Values estimated by a neural network for known or invented materials.

Calculations on a neutral vacant Tb site in Cu4Ge2Tb3 (P-62m) (in the terbium-rich limit) with ML-r2SCAN yield an E_f of 3.42 eV. Calculations on a neutral vacant Ca site in AgCaSn (Pnma) (in the calcium-rich limit) with ML-r2SCAN yield an E_f of 2.78 eV. Calculations on a neutral O vacancy in GaGeH3CO3 (R-3) (O-rich) with ML-r2SCAN yield an E_f of 3.78 eV. Calculations on a neutral N vacancy in MgAl2SiN4 (Cm) (N-rich) with ML-r2SCAN yield an E_f of 5.56 eV. With ML-r2SCAN, we obtain for a neutral N vacancy in Ba3Ga3N5 (C2/c) (N-rich) an E_f of 1.94 eV. With ML-r2SCAN, we obtain for a neutral vacant O site in Ba2N2O2W (Pnma) (in the oxygen-rich limit) an E_f of 5.50 eV. Calculations on a neutral vacant Bi site in Bi2NpO6 (P2_1) (in the bismuth-rich limit) with ML-r2SCAN yield an E_f of 5.59 eV. Calculations on a neutral vacant Te site in CaCuSrTe3 (Cmcm) (in the tellurium-rich limit) with ML-r²SCAN+rVV10 yield an E_f of 0.96 eV.